crystal, space group, system, functional, remark, result
Sc4NaN3, "R-3m, no. 166", -, ML-DFT-r2SCAN, -, E_f -1.5 eV atom⁻¹
calcium selenide (CaSe), "C2/c, no. 15", -, ML-r2SCAN+rVV10, without LO-TO splitting, highest-frequency Γ mode without LO–TO splitting 212 cm⁻¹
RuHgZr2Ca4O11, "P-1, no. 2", O(Ca), ML-r2SCAN with HSE06 band edges, further charges may be stable, (0/-) CTL above the VBM 0.9 eV
Hf2Cu3AgO6, "C2/m, no. 12", -, "ML-r2SCAN, over all directions", -, conduction-band effective mass 0.8 m_e
Tm2SnSi2, Immm, (112) surface, ML-DFT-r2SCAN, -, vacuum work function 3.9 eV
TiBr2 (2L), -, -, ML-r2SCAN+rVV10, this method failed a lab check, ideal work of separation 0.20 J/m²
NbBa5N5, "Pbcm, no. 57", "barium diffusion via vacancies, ion charge: 2, path: the easiest", ML-r2SCAN on a learned potential's paths, -, diffusion energy barrier 0.9 eV
Al2Ge5O13, "I-42d, no. 122", -, "ML-r2SCAN+rVV10, averaged at 300 K", -, average effective mass of holes 4 m_e
Ga2FeO4, "I-4, no. 82", -, ML-DFT-HSE06, -, static k value 8
Se0.63Ga0.2Ge0.15As0.02 glass, -, -, an ML model of a learned potential, -, dens. 4.4 g/cm^3
tantalum triselenide (TaSe3), "P2_1/m, no. 11", (10-1) facet, ML-DFT-r2SCAN, -, r²SCAN adsorption energy of H 0.5 eV
Al4Ni15V, "P4/m, no. 83", -, ML-DFT-r2SCAN, -, estimated band gap 0.0 eV
TaDy3O7, "C2, no. 5", -, ML-DFT-r2SCAN, -, "isotopically pure average lattice thermal conductivity at 300 K (r2SCAN, BTE) 2.9 W m-1 K-1"
Fe4HfC4, "C2/c, no. 15", "neutral v(Fe), Fe-rich", ML-DFT-r2SCAN, -, defect formation energy 1.9 eV
NbGa2Ir, I-4m2, -, ML-DFT-r2SCAN, -, plasma energy ħω_p 2.7 eV
YGeS3, "P2_1/c, no. 14", at 300 K, ML-DFT-r2SCAN, -, lattice thermal conductivity κl in the absence of isotopic disorder 1.2 W m-1 K-1
Rh3LaP, "I4mm, no. 107", -, ML-DFT-r2SCAN, -, modulus of rigidity 52 GPa
CuZn(110) on top of GaN(11−20), -, -, ML-r2SCAN+rVV10, this method failed a lab check, work of separation W_sep 1.6 J/m²
Zr0.42Hf0.36Si0.16Ti0.06O2 glass, -, -, ML-r2SCAN with HSE06's shift, a learned potential made the glass; this method failed a lab check, estimated Tauc gap 4.7 eV
"hexagonal Co(0001)/cubic BAs(111)A interface, fit 3", -, -, ML-r2SCAN+rVV10 with HSE06 band edges, this method failed a lab check, electron Schottky barrier 1.2 eV
Ba2LaGaTe5, Cmc21, -, ML-DFT-r2SCAN, -, "isotopically pure average lattice thermal conductivity at 300 K (r2SCAN, BTE) 1.1 W m-1 K-1"
V2Ti3N5, "P6_3/mmc, no. 194", (20-21) facet, ML-r2SCAN+rVV10, -, specific surface energy 2.4 J/m²
In31PdS16Se32, "P1, no. 1", -, ML-DFT-HSE06, -, estimated band gap 1.2 eV
Cu4ZrO4, P21/c, -, ML-DFT-r2SCAN, -, static k value 14